Machine-learning estimates for possibly hypothetical materials (not first-principles results):

formula	functional	electron barrier [eV]
Sb(0001)/bismite-type Bi2O3(−101) interface	ML-r2SCAN+rVV10 with HSE06 band edges	1.89
Ir(111)/matlockite-type BiOCl(001) interface	ML-r2SCAN+rVV10 with HSE06 band edges	0.42
La(111)/rock salt-type LiF(001) interface	ML-r2SCAN+rVV10 with HSE06 band edges	4.55
Be(0001)/molybdite-type MoO3(100) interface	ML-r2SCAN+rVV10 with HSE06 band edges	0.40
Rh(001) on C(110) (diamond structure)	ML-r2SCAN+rVV10 with HSE06 band edges	4.10
Sb(0001)/rutile-type MgF2(101) interface	ML-r2SCAN+rVV10 with HSE06 band edges	3.37
Zr(0001)/X1 oxyorthosilicate-type La2SiO5(100) interface	ML-r2SCAN+rVV10 with HSE06 band edges	1.62
Ga(010) on LiYF4(112) (scheelite structure)	ML-r2SCAN+rVV10 with HSE06 band edges	4.12